an ML model of a dielectric-dependent hybrid+SOC gives the junction between La0.5Bi0.5Al0.25Sc0.75O3 and NaSbO3, strained to BaGeO3 (001) (remark: this method failed a lab check) a hole barrier from the first layer into the second of 1.6 eV.